Estimated by a model fitted to DFT

We ran ML-r2SCAN+rVV10 on the fcc Cu (111)/cubic MgAu (110) interface and found that its work of separation is 2.54 J/m². We ran ML-r2SCAN+rVV10 on the CsCl-type LiTl (100)/spinel ZnAl2S4 (110) interface (remark: this method failed a lab check: work of separation) and found that its work of separation is 0.99 J/m². When the hexagonal Be (10-11)/fcc Pt (100) interface is calculated with ML-r2SCAN+rVV10, the work of separation is 5.42 J/m². When the cubic Laves phase PrPt2 (110)/tetragonal TiAl3 (001) interface is calculated with ML-r2SCAN+rVV10, the work of separation is 3.66 J/m². We ran ML-r2SCAN+rVV10 on the cubic PtSn2 (111)/CsCl-type PrHg (100) interface and found that its work of separation is 2.32 J/m². When the cubic SrHg (111)/rhombohedral KPrTe2 (0001) interface is calculated with ML-r2SCAN+rVV10 (remark: this method failed a lab check: work of separation), the work of separation is 0.57 J/m². When the orthorhombic NiGe (001)/cubic V3Ge (100) interface is calculated with ML-r2SCAN+rVV10, the work of separation is 3.41 J/m². When Fm-3m YH2(111) on Pmn21 Cu2HgSiS4(010) is calculated with ML-r2SCAN+rVV10 (remark: this method failed a lab check: work of separation), the work of separation is 1.42 J/m².